According to ML-r2SCAN, the (001) surface of vanadium oxide (V3O7) in P4/nmm has a work function of 6.1 eV.
According to ML-HSE06, a C7H10NO5P(1-10) slab in P-1 (from the bulk band edges) has an ionization potential of 6.9 eV.
According to ML-r2SCAN, an isolated Fe solute atom in Ir in Fm-3m has a heat of solution from its element of -0.4 eV.
At the ML-r2SCAN level, Zn4Te3Se in Pmn2_1 shows a shear modulus of 26 GPa.